TaV2 on AlAs(001) was studied in ML-r2SCAN, where its interface energy equals 0.62 J/m².